Machine-learning estimates, not calculations

Within estimated r2SCAN+rVV10, the Au(111)/LiGa(111) interface is found to have a W_sep of 1.68 J/m².
Within estimated r2SCAN+rVV10, the TbAs(100)/ZrTe(10-10) interface is found to have a W_sep of 0.47 J/m².
Within estimated r2SCAN+rVV10, P-6m2 TaN(10-10) on Pnma LaLuO3(100) (remark: this method failed a lab check: work of separation) is found to have a W_sep of 1.47 J/m².
Within estimated r2SCAN+rVV10, P63/mmc Cd(10-11) on I41/amd WB(001) is found to have a W_sep of 2.21 J/m².
the cubic ZrO2(110)/TlI(010) interface was studied in estimated r2SCAN+rVV10, where its W_sep equals 0.6 J/m².
the YbPd(110)/MoSe2(0001) interface was studied in estimated r2SCAN+rVV10 (remark: this method failed a lab check: work of separation), where its W_sep equals 1.13 J/m².
Within estimated r2SCAN+rVV10, the Ti(10-10)/ZrSiS(001) interface is found to have a W_sep of 2.75 J/m².
the BaTiF6(10-10)/Sc4C3(100) interface was studied in estimated r2SCAN+rVV10, where its W_sep equals 1.55 J/m².
Within estimated r2SCAN+rVV10, the TbMg(100)/AlP(110) interface (remark: this method failed a lab check: work of separation) is found to have a W_sep of 2.3 J/m².
the NdCd(111)/Hf(0001) interface was studied in estimated r2SCAN+rVV10, where its W_sep equals 2.67 J/m².
Within estimated r2SCAN+rVV10, the K2S3(100)/VFeSb(110) interface is found to have a W_sep of 2.24 J/m².
Within estimated r2SCAN+rVV10, the Sc3InN(110)/NiSb(10-11) interface is found to have a W_sep of 2.78 J/m².
Within estimated r2SCAN+rVV10, Imm2 Cu2SnTe3(101) on Pm-3m TiRe(110) is found to have a W_sep of 2.77 J/m².
Within estimated r2SCAN+rVV10, the Pd3S(111)/NbP(103) interface is found to have a W_sep of 3.11 J/m².
P21/m MoTe2(001) on P42/mmc PtS(100) was studied in estimated r2SCAN+rVV10 (remark: this method failed a lab check: work of separation), where its W_sep equals 1.08 J/m².
Within estimated r2SCAN+rVV10, the NbAu2(10-10)/Mg(10-10) interface is found to have a W_sep of 2.7 J/m².